A fitted model's guesses for known or invented materials (not calculations)

We ran ML-HSE06 hybrid DFT on K3BSe3 (R-3, No. 148) and found that its estimated band gap is 3.20 eV.
We ran ML-r2SCAN+rVV10 on GaGeO3 (P-1, No. 2) and found that its estimated band gap is 3.16 eV.
We ran ML-r2SCAN with HSE06 band edges on Zr2Rh in contact with Ge (001) (remark: this method failed a lab check) and found that its electron barrier is 0.42 eV.
We ran ML-r2SCAN meta-GGA on the (101) surface of ordered TiSi1.75Ge0.25 (Pnn2, No. 34) and found that its surface energy is 1.65 J/m2.
We ran ML-r2SCAN with HSE06 band edges on a niobium-for-hafnium substitution in Ba3Hf2O7 (I4/mmm, No. 139) (in the growth that favours it most) (remark: further charges may be stable) and found that its formation energy with Fermi level in mid gap is -0.35 eV.
We ran ML-r2SCAN+rVV10 with HSE06 band edges on P6/mmm NbB2(11-20) on P63/mmc MoSe2(0001) (remark: this method failed a lab check) and found that its electron barrier is 0.47 eV.
When LiGdP4O12 (C2/c) (at 300 K) is calculated with ML-r2SCAN meta-GGA, the isotopically pure lattice thermal conductivity is 2.88 W/(m K).
We ran ML-r2SCAN meta-GGA on BaSrAlF7 (P2/c) and found that its bulk modulus is 64 GPa.